ML-r2SCAN meta-GGA gives As2 Au1 In3 Se2 (P-4m2, No. 115) a hole mass parallel to the c-axis of 1.15 m₀.
ML-r²SCAN+rVV10 predicts that UH6CI2ClO5 (Cc, No. 9) has a hole mass parallel to the c-axis of 7.1 m₀.
ML-r²SCAN+rVV10 predicts that Sr3Li3Sc17Se15S15 (P-1) has a hole mass parallel to the c-axis of 1.39 m₀.
ML-r2SCAN meta-GGA predicts that the lutetium silver sulfide LuAgS2 (Imma, No. 74) has a hole mass parallel to the c-axis of 0.78 m₀.